## Rh<sub>13</sub>Zn<sub>4</sub>V<sub>6</sub>Nb<sub>3</sub>La<sub>3</sub> (P1, No. 1)
ML-r2SCAN meta-GGA results
modulus of rigidity (G): 54 GPa

## FeMnSi<sub>5</sub> (P4/nmm, No. 129), (103) surface plane
ML-r2SCAN meta-GGA results
vacuum work function: 4.64 eV

## amorphous TiO<sub>2</sub>–P<sub>2</sub>O<sub>5</sub>–Al<sub>2</sub>O<sub>3</sub>–B<sub>2</sub>O<sub>3</sub> (75.8 mol% TiO<sub>2</sub>, 9.9 mol% P<sub>2</sub>O<sub>5</sub>, 7.5 mol% Al<sub>2</sub>O<sub>3</sub>, 6.8 mol% B<sub>2</sub>O<sub>3</sub>)
ML-r2SCAN meta-GGA results
remark: a learned potential made the glass
dielectric constant κ (static): 15.4

## W<sub>4</sub>Hf<sub>6</sub>Y<sub>9</sub>N<sub>20</sub> (F-43m, No. 216), (331) surface plane
ML-r2SCAN meta-GGA results
vacuum work function: 3.00 eV

## Zn<sub>5</sub>Pd<sub>3</sub> (Fmmm, No. 69)
ML-r2SCAN meta-GGA results
modulus of rigidity (G): 42.9 GPa

## In0.6875Al0.3125As0.5P0.5/In0.3125Al0.5625Ga0.125Sb on GaSb(110)
ML-HSE06 with spin–orbit coupling results
remark: this method failed a lab check
conduction-band edge of In<sub>0.3125</sub>Al<sub>0.5625</sub>Ga<sub>0.125</sub>Sb above that of In<sub>0.6875</sub>Al<sub>0.3125</sub>As<sub>0.5</sub>P<sub>0.5</sub>: 0.92 eV

## TiMo5Ga2 (P-4m2)
ML-r2SCAN meta-GGA results
ħω_p: 3.22 eV

## ZnSTe (68.75% Te)/Al<sub>0.6875</sub>Ga<sub>0.3125</sub>As<sub>0.625</sub>P<sub>0.375</sub> interface (substrate: In<sub>0.1875</sub>Ga<sub>0.8125</sub>P(001))
ML-HSE06 with spin–orbit coupling results
remark: this method failed a lab check
conduction-band edge of Al<sub>0.6875</sub>Ga<sub>0.3125</sub>As<sub>0.625</sub>P<sub>0.375</sub> above that of ZnS<sub>0.3125</sub>Te<sub>0.6875</sub>: -0.21 eV

## film of VNi<sub>2</sub> on GaSb(001)
ML-r2SCAN with HSE06 band edges results
remark: this method failed a lab check
n-SBH: 0.42 eV

## Zr2Be7Si3C3 (P-6m2)
ML-r2SCAN meta-GGA results
electrical resistivity at 300 K: 18.8 micro-ohm cm

## film of Ta<sub>2</sub>AlC on Si(110), with H segregated at the interface
ML-r2SCAN with HSE06 band edges results
remark: this method failed a lab check
n-SBH: 0.25 eV

## AlCu<sub>2</sub>Ba<sub>2</sub>F<sub>12</sub> (P-1, No. 2)
ML-r2SCAN meta-GGA results
modulus of rigidity (G): 31.0 GPa

## film of ZrSi<sub>2</sub> on c-BN(001)
ML-r2SCAN with HSE06 band edges results
remark: this method failed a lab check
n-SBH: 3.22 eV

## TaRbO<sub>3</sub> (P6<sub>3</sub>/mmc, No. 194)
ML-r2SCAN meta-GGA results
ε(0): 41.8

## Ir<sub>3</sub>Ru on top of a-HfO<sub>2</sub>
ML-r2SCAN meta-GGA results
remark: a learned potential made the glass; this method failed a lab check
Φ<sub>m</sub>,eff: 4.66 eV

## amorphous Al34Ge32Ti27Si7 oxide
ML-r2SCAN+rVV10 results
remark: a learned potential made the glass
density (d): 3.61 g cm⁻³

## IrY<sub>2</sub>As (Amm2, No. 38)
ML-r2SCAN meta-GGA results
predicted E<sub>gap</sub>: 0.00 eV

## Ba3SbSe2 (C2/m)
ML-r2SCAN+rVV10 results
K<sub>0</sub>: 33.3 GPa

## Ta<sub>5</sub>B<sub>12</sub> (R-3m, No. 166), (10-11) surface plane
ML-r2SCAN meta-GGA results
vacuum work function: 4.82 eV

## 4H-SiC/a-Sr<sub>0.7</sub>Y<sub>0.3</sub>O<sub>1.15</sub> interface
ML-r2SCAN with hybrid band edges results
remark: a learned potential made the glass; this method failed a lab check
conduction-band offset ΔE<sub>c</sub> (Sr<sub>0.7</sub>Y<sub>0.3</sub>O<sub>1.15</sub> minus 4H-SiC): -0.54 eV

## AlRbO<sub>3</sub> (R-3c, No. 167), sulfur-on-oxygen substitution, in the growth limit that most favours this defect
ML-r2SCAN with HSE06 band edges results
remark: further charges may be stable
E<sub>form</sub> (E<sub>F</sub> at midgap): 2.78 eV

## Al<sub>2</sub>Mo<sub>3</sub>N (P4<sub>1</sub>32, No. 213)
ML-r2SCAN meta-GGA results
formation enthalpy: -0.36 eV atom⁻¹

## PtPdZr (F-43m, No. 216)
ML-DFT (PBEsol) results
K<sub>0</sub>: 188 GPa

## La<sub>3</sub>ReB<sub>24</sub> (Im-3m, No. 229)
ML-r2SCAN meta-GGA results
formation enthalpy: -0.43 eV atom⁻¹